| Formula | Symmetry | Theory | Bulk modulus [GPa] |
|---|---|---|---|
| NaGdNiWO6 | P21 | ML-r²SCAN | 148 |
| Co4Mg | I4/m | ML-r²SCAN | 148 |